Estimates only: a machine-learned model predicted what each named method would give, and no value below is a calculation or measurement. Some random noise has been added.

Entry for ZrSiO4(101) (zircon structure) covered first with S at a coverage of 1/3 ML and then with Rh(001) (remark: not checked against measurements): ML-r2SCAN relaxed separation energy per unit area = 0.29 J/m2.
For the Rh(111)-on-α-cristobalite-type SiO2(111) interface carrying 5.7 atoms of O per square nanometre (remark: this method failed a lab check: a work of adhesion's change between two substrates), the relaxed adhesion energy (work per area to split the interface, minimized over which surface keeps the impurity) at the ML-r2SCAN+rVV10 level of theory is 0.6 J/m2.
This section concerns W(110) bonded to B-ended CuAl2-type W2B(001) with 14.6 atoms/nm² of Si in between (remark: this method has passed no lab check, and failed one on pairs that react), whose relaxed work of separation in ML-r2SCAN+rVV10 is 2.92 J/m².
With the ML-r2SCAN functional, the relaxed separation energy per unit area for ZrO2-ended BaZrO3(001) (cubic perovskite structure) coated with TiAl(101), with F at 0.96 monolayer coverage at the boundary (remark: not checked against measurements) works out to 0.80 J/m².
According to ML-r2SCAN+rVV10, the relaxed work of separation (cost per unit area of detaching the film, with the impurity on the more favourable face) for an overlayer of NiAl(110) on rutile-type MgF2(110) with a sheet density of 1.3e15 F atoms per cm² at the buried interface (remark: this method failed a lab check: a work of adhesion's change between two substrates) equals about 0.4 J/m².
What does ML-r2SCAN+rVV10 give for the relaxed film-substrate work of separation of Pt(001)/Hf-ended SrHfO3(010) (orthorhombic perovskite structure) with H at a coverage of 0.78 ML between film and substrate (remark: this method failed a lab check: a work of adhesion's change between two substrates)? 0.8 J/m².
Within ML-r2SCAN+rVV10, the relaxed separation energy per unit area for NiAl(110) bonded to tungsten carbide-type MoC(10-10) with H at 1/2 monolayer coverage in between (remark: this method has passed no lab check, and failed one on pairs that react) comes to about 1.22 J/m2.
Our ML-r2SCAN+rVV10 estimate of the interfacial work of separation for the Ce(001)/Ta2C(01-12) (anti-CdI2 structure) interface with O at an areal density of 2.7 nm^-2 (remark: this method has passed no lab check, and failed one on pairs that react) is 3.2 J/m2.
The ML-r2SCAN number for the relaxed work of adhesion of the interface between Fe(110) and Pd-ended PdCoO2(0001) (delafossite structure) containing 1.0e15 H atoms per square centimetre (remark: not checked against measurements) is 3.17 J/m2.
Property: work of separation after relaxation; system: W(110) bonded to TaN(001) (rock salt structure) with Zr impurities at 4.2e14 cm⁻² in between (remark: this method has passed no lab check, and failed one on pairs that react); ML-r2SCAN+rVV10 value: 2.31 J/m².
